Surrogate-model predictions for possibly hypothetical materials (not first-principles results):

RbDyS2 (R-3m), (10-14) surface
functional: ML-r2SCAN
remark: 4f levels left out
valence band maximum below the vacuum level: 4.76 eV